Estimates for ideal, clean interfaces

rhombohedral NiS(11-20)/tetragonal Tb2O2Te(101) interface by surrogate r2SCAN+rVV10 (remark: this method failed a lab check: work of separation) -> ideal work of separation 1.09 J m-2
Co(0001) in contact with TaB(101) by surrogate r2SCAN+rVV10 (remark: this method has passed no lab check, and failed one on pairs that react) -> ideal work of separation 4 J m-2
TaN(10-10) (P-6m2)/hexagonal YCo5(0001) interface by surrogate r2SCAN+rVV10 -> ideal work of separation 3.06 J m-2
cubic K(100)/tetragonal Mo2B(001) interface by surrogate r2SCAN+rVV10 -> ideal work of separation 1.28 J m-2
orthorhombic SrH2(001)/rhombohedral LaCuO2(01-12) interface by surrogate r2SCAN+rVV10 -> ideal work of separation 1.14 J m-2
rhombohedral LiRhO2(0001)/cubic Cu2O(111) interface by surrogate r2SCAN+rVV10 -> ideal work of separation 0.99 J m-2
monoclinic ZnV2O6(001)/monoclinic MgWO4(010) interface by surrogate r2SCAN+rVV10 -> ideal work of separation 0.77 J m-2
cubic SmRh(110)/monoclinic Nb2Se(001) interface by surrogate r2SCAN+rVV10 -> ideal work of separation 1.93 J m-2
cubic ScSe(100)/cubic VIr3(111) interface by surrogate r2SCAN+rVV10 -> ideal work of separation 2.56 J m-2
tetragonal Sr3Ti2O7(001)/cubic LiZnP(110) interface by surrogate r2SCAN+rVV10 -> ideal work of separation 1 J m-2
tetragonal CuAlS2(101)/orthorhombic GdScO3(001) interface by surrogate r2SCAN+rVV10 -> ideal work of separation 1.68 J m-2
cubic YIr2(111)/hexagonal PbI2(0001) [4H polytype] interface by surrogate r2SCAN+rVV10 (remark: this method failed a lab check: work of separation) -> ideal work of separation 1.23 J m-2
orthorhombic CrB(111)/orthorhombic ScAlN2(110) [wurtzite (10-10)] interface by surrogate r2SCAN+rVV10 (remark: this method failed a lab check: work of separation) -> ideal work of separation 2.33 J m-2
rhombohedral Ti5Al2C3(0001)/rhombohedral NaYS2(10-14) interface by surrogate r2SCAN+rVV10 (remark: this method failed a lab check: work of separation) -> ideal work of separation 1.58 J m-2
cubic KF(100)/tetragonal ZnGa2Se4(100) interface by surrogate r2SCAN+rVV10 -> ideal work of separation 0.19 J m-2
hexagonal Nb2GaC(10-10)/cubic ThTe(110) interface by surrogate r2SCAN+rVV10 -> ideal work of separation 1.74 J m-2
hexagonal CuS(0001)/hexagonal ZnS(0001)A interface by surrogate r2SCAN+rVV10 (remark: this method failed a lab check: work of separation) -> ideal work of separation 0.55 J m-2
rhombohedral Ni3Se2(10-11)/cubic InSb(100) interface by surrogate r2SCAN+rVV10 (remark: this method failed a lab check: work of separation) -> ideal work of separation 0.66 J m-2
tetragonal TiGa3(101)/cubic Rh(111) interface by surrogate r2SCAN+rVV10 -> ideal work of separation 4.37 J m-2
hexagonal ZrNi3(10-10)/rhombohedral As(0001) interface by surrogate r2SCAN+rVV10 -> ideal work of separation 2.13 J m-2
orthorhombic Ag3Sn(100)/cubic Ge(111) interface by surrogate r2SCAN+rVV10 (remark: this method failed a lab check: work of separation) -> ideal work of separation 1.63 J m-2
Pb(111) on Ta-ended TaN(0001) (ε-TaN structure) by surrogate r2SCAN+rVV10 (remark: this method has passed no lab check, and failed one on pairs that react) -> ideal work of separation 3.27 J m-2
cubic RuAl(100)/tetragonal LaOCl(001) interface by surrogate r2SCAN+rVV10 (remark: this method failed a lab check: work of separation) -> ideal work of separation 1.16 J m-2
monoclinic CuAl(001)/cubic NbO(100) interface by surrogate r2SCAN+rVV10 -> ideal work of separation 2.91 J m-2
cubic GaSb(110)/hexagonal BaAgP(10-10) interface by surrogate r2SCAN+rVV10 -> ideal work of separation 0.74 J m-2
cubic ScAl3(111)/monoclinic CuAl(001) interface by surrogate r2SCAN+rVV10 -> ideal work of separation 2.62 J m-2
C2/m CuAl(11-2) on Pca21 HfO2(110) by surrogate r2SCAN+rVV10 (remark: this method failed a lab check: work of separation) -> ideal work of separation 1.84 J m-2
hexagonal LaGa2(0001)/cubic VIr3(110) interface by surrogate r2SCAN+rVV10 -> ideal work of separation 3.95 J m-2
Fm-3m Ni(111) on P6322 Ni3N(11-21) by surrogate r2SCAN+rVV10 -> ideal work of separation 3.91 J m-2
Pm-3m SrHg(100) on Pa-3 PdAs2(110) by surrogate r2SCAN+rVV10 -> ideal work of separation 2.07 J m-2
P42/mnm IrO2(110) on Fm-3m KBr(110) by surrogate r2SCAN+rVV10 (remark: this method failed a lab check: work of separation) -> ideal work of separation 1.14 J m-2
cubic PtSn2(111)/hexagonal VB2(10-11) interface by surrogate r2SCAN+rVV10 -> ideal work of separation 1.52 J m-2